1. TcTi on a-Al2O3: ML-r²SCAN (remark: a learned potential made the glass) unrelaxed work of adhesion 3.04 J/m²
2. tetragonal MgGeAs2(001)/orthorhombic LaYO3(100) heterointerface: ML-r2SCAN+rVV10 with HSE06 band edges valence band offset Ev(film) − Ev(substrate) 2.88 eV
3. P-3m1 BaMg2Sb2(0001) on R-3m SnSb2Te4(0001): ML-r2SCAN+rVV10 with HSE06 band edges valence band offset Ev(film) − Ev(substrate) 0.41 eV
4. Mo2InN [P63/mmc]: ML-r²SCAN G 76 GPa
5. Ca4GeSe5 [I4]: ML-r2SCAN+rVV10 mh* 1.01 m0
6. CaMg5Sb4 [P-3m1]: ML-r2SCAN+rVV10 (remark: without LO-TO splitting) highest phonon wavenumber at q = 0 (without LO–TO splitting) 265 1/cm
7. amorphous P12Se68Te20: ML-r2SCAN with HSE06's shift (remark: a learned potential made the glass; this method failed a lab check) estimated Tauc bandgap Eg 1.05 eV
8. Se5Al5Sn [P-6m2], pair of Al_Sn and Sn_Al antisite defects, charge: 0: ML-r²SCAN ΔE for site exchange of a nearby atom pair 1.72 eV